These calculated values have been blurred a little, so none is exact.

System: the Al-Si pair (Al(Si)–Si(N)) in β-trisilicon tetranitride (P6₃/m) (remark: Al_Si–Si_N(+4) may not be converged); functional: approximate DFT-r2SCAN; (4+/2+) transition level above the valence band: -0.7 eV.
Q: What is the approximate HSE06 with spin–orbit coupling valence band offset ΔEv (positive if lower in In₀.₁₈₇₅Al₀.₄₃₇₅Ga₀.₃₇₅As) for the InₓGa₁₋ₓAs (x = 0.375)/In₀.₁₈₇₅Al₀.₄₃₇₅Ga₀.₃₇₅As heterojunction on a (001) In₀.₃₇₅Ga₀.₆₂₅As substrate? A: about 0.19 eV.
The Em (3D) obtained with approximate DFT-r2SCAN for S migration by the vacancy mechanism in GaAs (F-43m, zinc-blende, on As's site, paired with a vacancy of As, charge -2) is about 3.43 eV.
Question: For the Al-Ti pair (Al(Mg)–Ti(Mg)) in MgO (magnesium monoxide), what is the pairing energy (Al(Mg)⁺ + Ti(Mg)⁺ -> (Al(Mg)-Ti(Mg))²⁺, positive if bound) in approximate DFT-r2SCAN? Answer: -0.43 eV.
